Estimated by a model fitted to DFT

We ran ML-HSE06 on Ga on the Si sublattice as a nearest neighbour of substitutional O on the Si site in 4H-SiC and found that its binding energy (positive if they attract) (between neutral defects) is 1.77 eV.